{"formula": "trigonal HfTeS", "sg": "#164", "xc": "ML-PBEsol", "compression modulus [GPa]": 27.2}
{"formula": "monoclinic Sc₃Y₂Li₅Sr₅Se₁₅", "sg": "#11", "case": "at 300 K", "xc": "ML-r2SCAN+rVV10", "lattice contribution to thermal conductivity in the isotopically pure limit [W m⁻¹ K⁻¹]": 2.26}
{"formula": "SrZnGa3", "sg": "Cmcm", "xc": "ML-r2SCAN", "remark": "without LO-TO splitting", "top zone-centre optical mode [1/cm]": 221}
{"formula": "tetragonal ZrCdAs₂", "sg": "#122", "case": "interstitial As (Asᵢ)", "xc": "ML-HSE06", "remark": "further charges may be stable", "donor level (1+/0) above E_v [eV]": 0.69}
{"formula": "monoclinic CoTl₂Cl₄", "sg": "#11", "xc": "ML-r2SCAN+U+rVV10", "electron effective mass m* [m_e]": 16.4}
{"formula": "cubic Si(110)/rhombohedral CuCrO₂(11̄02) stack", "xc": "ML-r2SCAN+rVV10", "remark": "this method failed a lab check", "interface separation energy [J/m^2]": 1.65}
{"formula": "tetragonal LaBiAs₂O₈", "sg": "#119", "xc": "ML-r2SCAN", "remark": "without LO-TO splitting", "top zone-centre optical mode [1/cm]": 843}
{"formula": "tetragonal Al₂Sc", "sg": "#141", "xc": "ML-r2SCAN", "electron-phonon resistivity at 300 K [μΩ·cm]": 16.7}
{"formula": "monoclinic Pb₂H₁₀MoB₂O₁₀S₂", "sg": "#15", "xc": "ML-r2SCAN+U+rVV10", "predicted band gap [eV]": 2.96}
{"formula": "triclinic CaSiO₃", "sg": "#2", "case": "C-for-O substitution (C_O)", "xc": "ML-HSE06", "remark": "further charges may be stable", "acceptor level (0/1-) above E_v [eV]": 3.81}
{"formula": "triclinic PtSn₂NiSr₆S₁₀", "sg": "#2", "xc": "ML-r2SCAN", "remark": "without LO-TO splitting", "top zone-centre optical mode [1/cm]": 347}
{"formula": "orthorhombic ZnAu₂Sr₆", "sg": "#71", "xc": "ML-r2SCAN", "predicted band gap [eV]": 0.00}
{"formula": "CaSn(PO4)2", "sg": "P-3m1", "xc": "ML-r2SCAN", "ΔE_f [eV/atom]": -2.51}
{"formula": "ScBO3", "sg": "R-3c", "case": "Nb on B's site", "xc": "ML-r2SCAN with HSE06 band edges", "remark": "further charges may be stable", "acceptor level (0/1-) above E_v [eV]": 5.32}
{"formula": "orthorhombic HfFe₃O₈", "sg": "#71", "xc": "ML-r2SCAN", "electron effective mass m* [m_e]": 1.56}
{"formula": "tetragonal Ba₃O₄", "sg": "#107", "xc": "ML-HSE06", "ion-clamped dielectric constant": 3.53}